Calculated results with some random noise added

m-hafnium(IV) oxide, C_O–C_O center by approximate HSE06 hybrid DFT (remark: a level of C_O–C_O may be missing) -> (-1/-2) thermodynamic transition level above the valence band edge 4.66 eV